A fitted model's guesses for possibly hypothetical materials (not first-principles results):

Np₂K₃O₇ (space group I4/mmm, tetragonal)
functional: ML-r²SCAN with spin–orbit coupling
valence-band spin splitting: 0.00 meV

AuBaF₅ (space group P-1, triclinic)
functional: ML-r²SCAN with spin–orbit coupling
valence-band spin splitting: 0.00 meV